Estimated by a model fitted to DFT

Calculations on Nb2C(201) [Pnma] deposited on Ti3InN(100) [Pm-3m] with ML-estimated r2SCAN+rVV10 yield a separation work of 4.61 J m⁻². With ML-estimated r2SCAN+rVV10, we obtain for RuTe2(100) [Pa-3] deposited on Ga2Se3(010) [Cc] a separation work of 0.68 J m⁻². With ML-estimated r2SCAN+rVV10, we obtain for BaNb4O6(001) [P4/mmm] deposited on PtO2(100) [Pnnm] (remark: this method failed a lab check: work of separation) a separation work of 3.13 J m⁻². Calculations on ZrRu(110) [Pm-3m] deposited on NdScO3(100) [Pnma] with ML-estimated r2SCAN+rVV10 (remark: this method failed a lab check: work of separation) yield a separation work of 2.33 J m⁻². Calculations on P63/mcm Hf5Si3(10-10) on Fm-3m CaF2(110) with ML-estimated r2SCAN+rVV10 (remark: this method failed a lab check: work of separation) yield a separation work of 1.31 J m⁻². Calculations on NbSi2(0001) [P6222] deposited on VRh3(111) [Pm-3m] with ML-estimated r2SCAN+rVV10 yield a separation work of 5.04 J m⁻². Calculations on InSe(0001) [P-6m2] deposited on CuBS2(110) [I-42d] with ML-estimated r2SCAN+rVV10 yield a separation work of 0.25 J m⁻². With ML-estimated r2SCAN+rVV10, we obtain for Fm-3m HoAs(100) on I41/amd Sn(110) a separation work of 0.87 J m⁻². Calculations on La2O3(110) [Ia-3] deposited on GeTe(110) [Fm-3m] with ML-estimated r2SCAN+rVV10 yield a separation work of 0.79 J m⁻². With ML-estimated r2SCAN+rVV10, we obtain for Ru4Si3(001) [Pnma] deposited on BaO2(001) [I4/mmm] (remark: this method failed a lab check: work of separation) a separation work of 1.71 J m⁻². Calculations on TaN(11-20) [P-62m] deposited on InP(110) [F-43m] with ML-estimated r2SCAN+rVV10 (remark: this method failed a lab check: work of separation) yield a separation work of 0.73 J m⁻². With ML-estimated r2SCAN+rVV10, we obtain for Au(100) [Fm-3m] deposited on MgSiAs2(101) [I-42d] (remark: this method failed a lab check: work of separation) a separation work of 1.67 J m⁻². Calculations on NbAs(101) [I41md] deposited on CsF(100) [Fm-3m] with ML-estimated r2SCAN+rVV10 (remark: this method failed a lab check: work of separation) yield a separation work of 0.31 J m⁻². With ML-estimated r2SCAN+rVV10, we obtain for PdS(101) [P42/m] deposited on LaAlO3(110) [Pm-3m] a separation work of 1.34 J m⁻². With ML-estimated r2SCAN+rVV10, we obtain for K3Sb(0001) [P63/mmc] deposited on TiS2(0001) [P-3m1] a separation work of 0.81 J m⁻². With ML-estimated r2SCAN+rVV10, we obtain for Fm-3m TaC(100) on Cmcm ZrSi(010) a separation work of 1.8 J m⁻².